A fitted model's guesses for materials that may not exist (not calculations).

When Ba₂Nb₄InSn (P-3m1, no. 164) is calculated with ML-r²SCAN, the plasma energy ħω_p is 3.06 eV.
When Hf₂TiAs₂ (C2/m, no. 12) is calculated with ML-r²SCAN, the plasma energy ħω_p is 2.27 eV.
When Ti₃Mo₃B₄ (Amm2, no. 38) is calculated with ML-r²SCAN, the plasma energy ħω_p is 3.81 eV.
We ran ML-r²SCAN on Ca₃Y₄Au₄ (Immm, no. 71) and found that its plasma energy ħω_p is 2.50 eV.
We ran ML-r²SCAN on Co4Pt4Si (Cmmm) and found that its plasma energy ħω_p is 4.53 eV.
When CaNiSi3Ge (I4mm) is calculated with ML-r²SCAN, the plasma energy ħω_p is 4.45 eV.
We ran ML-r²SCAN on Ba₃In₄Ge₃Sb₄ (R-3, no. 148) and found that its plasma energy ħω_p is 1.34 eV.
We ran ML-r²SCAN on CaCuV (P-6m2, no. 187) and found that its plasma energy ħω_p is 2.95 eV.
When Rh₂Zn (Cmcm, no. 63) is calculated with ML-r²SCAN, the plasma energy ħω_p is 4.19 eV.
We ran ML-r²SCAN on ZrRuC2 (Amm2) and found that its plasma energy ħω_p is 3.55 eV.
When Sc₃FeGa₅ (Amm2, no. 38) is calculated with ML-r²SCAN, the plasma energy ħω_p is 2.15 eV.
When Ba₂IrPt₃In₄ (P-4m2, no. 115) is calculated with ML-r²SCAN, the plasma energy ħω_p is 3.82 eV.
We ran ML-r²SCAN on Mn5SiP2 (Immm) and found that its plasma energy ħω_p is 2.79 eV.
We ran ML-r²SCAN on MnAl3FeGe9 (Pc) and found that its plasma energy ħω_p is 1.79 eV.
We ran ML-r²SCAN+rVV10 on Ba₂Cd₃In (Cm, no. 8) and found that its plasma energy ħω_p is 2.69 eV.
When Sr4IrGe (C2/c) is calculated with ML-r²SCAN, the plasma energy ħω_p is 1.89 eV.